A machine-learned model estimated all of the following values to approximate the stated functional; they are not calculations or measurements. Some random noise has been added.

Based on ML-HSE06, the E_b for neutral pair from neutral constituents (positive = bound) for F on Ge's site next to Se on Ge's site in diamond-cubic Ge (Fd-3m) is estimated at 1.9 eV.
Note on a pair made of a Nb atom occupying a Si lattice site and an Y atom occupying a Ge lattice site in zincblende SiGe (ordered alloy structure): pair binding energy (energy cost of separating the pair) for neutral defects with ML-HSE06 is 3.4 eV.
[ML-HSE06] The association energy (neutral pair from neutral constituents, > 0 is attractive) for Ag on Ge's site next to C on Ge's site in diamond-cubic Ge (Fd-3m) is 0.4 eV.
The entry for a vacancy with one C and two Be on neighbouring lattice sites in diamond-cubic germanium (Fd-3m) records the ML-HSE06 total association energy (energy released when the vacancy and all dopants come together, all species neutral) as about 1.2 eV.
[ML-HSE06] The complex binding energy (positive = bound) for neutral pair from neutral constituents for the (Co_{i}–Cu_{i}) defect complex in diamond-cubic germanium is about 0.4 eV.
Checked the ML-HSE06 binding energy (positive if they attract) (between neutral defects) for Ga on Si's site next to Sn on Si's site in zinc-blende SiGe (F-43m, an ordered alloy) and got about 0.4 eV.
The value we adopt for the ML-HSE06 binding energy (positive if they attract) (between neutral defects) of the N-P pair (N_Ge–P_Ge) in Ge is about 1.5 eV.
If ML-HSE06 is used for a dopant-vacancy complex of composition Ga2Sb2V in diamond cubic silicon, the resulting total neutral-cluster binding energy is 5.9 eV.
Evaluating the interstitial trapping energy (energy before capture minus energy after, neutral charge states throughout) for the complex formed when one Zr atom in an interstitial position joins a complex of one vacancy and four Se on adjoining lattice sites in α-Ge with ML-HSE06 gives 2.0 eV.
ML-HSE06 binding energy of the complex (neutral pair from neutral constituents, positive if bound) for Fe on Si's site next to interstitial C in zinc-blende SiGe (F-43m, an ordered alloy): about 1.72 eV.
Entry for the W_i defect trapped by a single B3V defect in diamond cubic Si (Fd-3m): ML-HSE06 sequential binding energy (energy with which the preformed neutral cluster holds one further neutral interstitial) = about 4.2 eV.
In this work, the pair binding energy (neutral pair from neutral constituents, > 0 is attractive) for Au on Si's site next to La on Ge's site in zinc-blende SiGe (F-43m, an ordered alloy) at the ML-HSE06 level is 1.7 eV.
With ML-HSE06, the binding energy (> 0 is attractive) for neutral pair from neutral constituents for the complex formed by a substitutional calcium dopant and a substitutional hafnium dopant in diamond-cubic Ge (Fd-3m) is about 2.3 eV.
Question: For the complex formed by substitutional selenium and substitutional carbon in Ge, what is the binding energy (positive if they attract) (between neutral defects) in ML-HSE06? Answer: about 0.6 eV.
Based on ML-HSE06, the binding energy (positive if they attract) (between neutral defects) for a Ru–vacancy defect pair (Ru_Ge–V_Ge) in zincblende SiGe (F-43m, no. 216, chemically ordered alloy) is estimated at 2.1 eV.
In the case of a nearest-neighbor Cu$_{\mathrm{Si}}$–Ca$_{\mathrm{Si}}$ pair in Si, the binding energy (positive = bound) for neutral pair from neutral constituents from ML-HSE06 is about 2.26 eV.
As for the H_i defect attached to the dopant-decorated vacancy Al3V in α-Ge, the interstitial binding energy (relative to the existing neutral cluster and a distant neutral interstitial, positive if bound) with ML-HSE06 comes out at 2.0 eV.
